Crystal	Theory	Interface energy E_int [J/m2]
TiNi/Ga2AsP(001) interface	ML-r²SCAN	0.06
PdSi on InAlP2(001)	ML-r²SCAN	0.74
ScPt/α-Ga2O3(0001) interface	ML-r²SCAN	-3.02
PdGa/3C-SiC(110) interface	ML-r²SCAN	2.16
AuSn/InAlAs2(001) interface	ML-r²SCAN	0.62
PtSi/AlP(110) interface	ML-r²SCAN	0.80
NbPd3/InGaAs2(110) interface	ML-r²SCAN	0.48
Sr on CdSe(0001)	ML-r²SCAN	-4.20